{"compound": "Sc3MoN5", "space_group": "I4/mcm", "system": "(100) surface", "method": "ML-r²SCAN", "directionally averaged tensile surface stress [N/m]": 0.7}
{"compound": "C1 O1 Ti4", "space_group": "No. 10", "system": "(100)-oriented surface", "method": "ML-r²SCAN", "directionally averaged tensile surface stress [N/m]": 1.1}
{"compound": "Ag9 Ca3 Fe4 Nb5 P4", "space_group": "No. 164", "system": "(011̄3)-oriented surface", "method": "ML-r²SCAN", "directionally averaged tensile surface stress [N/m]": 0.9}
{"compound": "lanthanum cobalt arsenide LaCo₂As₂", "space_group": "No. 129", "system": "(100)-oriented surface", "method": "ML-r²SCAN", "directionally averaged tensile surface stress [N/m]": 1.3}
{"compound": "titanium rhodium fluoride TiRhF₆", "space_group": "No. 225", "system": "(111)-oriented surface", "method": "ML-r²SCAN+U", "directionally averaged tensile surface stress [N/m]": -0.1}
{"compound": "ThFe4Si2", "space_group": "Pnnm", "system": "(110) surface", "method": "ML-r²SCAN", "directionally averaged tensile surface stress [N/m]": 1.1}
{"compound": "Y-Os-In compound Y₆OsIn₁₀", "space_group": "No. 2", "system": "(010)-oriented surface", "method": "ML-r²SCAN+rVV10", "directionally averaged tensile surface stress [N/m]": 1.0}
{"compound": "yttrium magnesium aluminum selenide YMgAlSe₄", "space_group": "No. 74", "system": "(001)-oriented surface", "method": "ML-r²SCAN+rVV10", "directionally averaged tensile surface stress [N/m]": 0.4}
{"compound": "yttrium molybdenum silicide Y₂Mo₃Si₄", "space_group": "No. 62", "system": "(001)-oriented surface", "method": "ML-r²SCAN", "directionally averaged tensile surface stress [N/m]": 2.1}
{"compound": "Sr-Rh-Ag-Sn compound Sr₂Rh₃AgSn₄", "space_group": "No. 115", "system": "(100)-oriented surface", "method": "ML-r²SCAN", "directionally averaged tensile surface stress [N/m]": 1.1}
{"compound": "Sr4P2O", "space_group": "I4/mmm", "system": "(101) surface", "method": "ML-r²SCAN+rVV10", "directionally averaged tensile surface stress [N/m]": 0.4}
{"compound": "Ba-Pd-Fe compound BaPdFe₂", "space_group": "No. 63", "system": "(113)-oriented surface", "method": "ML-r²SCAN", "directionally averaged tensile surface stress [N/m]": 0.4}
{"compound": "Co-Ag compound CoAg", "space_group": "No. 141", "system": "(101)-oriented surface", "method": "ML-r²SCAN", "directionally averaged tensile surface stress [N/m]": 1.1}
{"compound": "Zr5TiC4", "space_group": "C2/m", "system": "(20-1) surface", "method": "ML-r²SCAN", "directionally averaged tensile surface stress [N/m]": 1.5}
{"compound": "hafnium barium germanide HfBaGe", "space_group": "No. 174", "system": "(123̄1)-oriented surface", "method": "ML-r²SCAN", "directionally averaged tensile surface stress [N/m]": 0.6}
{"compound": "lithium zinc titanium oxide Li₂Zn₂Ti₂O₇", "space_group": "No. 40", "system": "(100)-oriented surface", "method": "ML-r²SCAN", "directionally averaged tensile surface stress [N/m]": 0.6}
{"compound": "SrZn2Ag", "space_group": "Cmcm", "system": "(010) surface", "method": "ML-r²SCAN", "directionally averaged tensile surface stress [N/m]": 0.4}
{"compound": "CaCuAl4", "space_group": "Cmcm", "system": "(100) surface", "method": "ML-r²SCAN", "directionally averaged tensile surface stress [N/m]": 1.4}
{"compound": "vanadium tantalum selenide VTaSe₄", "space_group": "No. 109", "system": "(110)-oriented surface", "method": "ML-r²SCAN+U", "directionally averaged tensile surface stress [N/m]": 0.3}
{"compound": "Cu3TaS4", "space_group": "P-43m", "system": "(100) surface", "method": "ML-r²SCAN+rVV10", "directionally averaged tensile surface stress [N/m]": -0.1}
{"compound": "Yb2CoNi3P4", "space_group": "I4/mmm", "system": "(103) surface", "method": "ML-r²SCAN", "directionally averaged tensile surface stress [N/m]": 1.1}
{"compound": "Fe-Pd-Pt compound FePdPt", "space_group": "No. 107", "system": "(100)-oriented surface", "method": "ML-r²SCAN", "directionally averaged tensile surface stress [N/m]": 1.7}
{"compound": "Eu2HfSn2B", "space_group": "I4/mmm", "system": "(112) surface", "method": "ML-r²SCAN", "directionally averaged tensile surface stress [N/m]": 0.6}
{"compound": "Ge3 Ni1 V2", "space_group": "No. 51", "system": "(100)-oriented surface", "method": "ML-r²SCAN", "directionally averaged tensile surface stress [N/m]": 1.6}
{"compound": "Bf-TiB", "system": "(011)-oriented surface", "method": "ML-r²SCAN", "directionally averaged tensile surface stress [N/m]": 2.2}
{"compound": "TiAs2", "space_group": "I4/mmm", "system": "(112) surface", "method": "ML-r²SCAN", "directionally averaged tensile surface stress [N/m]": 1.9}
{"compound": "C1 Dy1 Ru2 Si1", "space_group": "No. 63", "system": "(100)-oriented surface", "method": "ML-r²SCAN", "directionally averaged tensile surface stress [N/m]": 1.6}
{"compound": "magnesium silicide MgSi₂", "space_group": "No. 191", "system": "(303̄1)-oriented surface", "method": "ML-r²SCAN", "directionally averaged tensile surface stress [N/m]": 1.0}
{"compound": "NaCl-type RhH", "system": "(111)-oriented surface", "method": "ML-r²SCAN", "directionally averaged tensile surface stress [N/m]": 2.6}
{"compound": "Ge1 S7 V2", "space_group": "No. 2", "system": "(111)-oriented surface", "method": "ML-r²SCAN", "directionally averaged tensile surface stress [N/m]": 0.1}
{"compound": "SbOCl", "space_group": "Pnma", "system": "(001) surface", "method": "ML-r²SCAN+rVV10", "directionally averaged tensile surface stress [N/m]": 0.0}
{"compound": "barium tin sulfide Ba₃SnS₅", "space_group": "No. 140", "system": "(211)-oriented surface", "method": "ML-r²SCAN+rVV10", "directionally averaged tensile surface stress [N/m]": 0.1}